{"compound": "C13H10Br2N2ThS", "space_group": "P-1", "method": "ML-r2SCAN+rVV10", "predicted lowest direct bandgap [eV]": 2.58}
{"compound": "Zr6CoF15", "space_group": "Im-3m", "method": "ML-r²SCAN", "predicted lowest direct bandgap [eV]": 1.20}
{"compound": "TlBi3As3IrO14", "space_group": "C2/c", "method": "ML-r²SCAN", "predicted lowest direct bandgap [eV]": 1.53}
{"compound": "ZrMgKOF5", "space_group": "Pmn21", "method": "ML-r²SCAN", "predicted lowest direct bandgap [eV]": 5.55}